{"formula": "V3CAs", "sg": "Cmcm", "case": "v_C^×, in the carbon-rich limit", "xc": "ML-r²SCAN", "formation energy [eV]": 1.49}
{"formula": "Cr2Ba2Sb2OF2", "sg": "I4/mmm", "case": "V_F^×, in the fluorine-rich limit", "xc": "ML-r²SCAN", "formation energy [eV]": 6.18}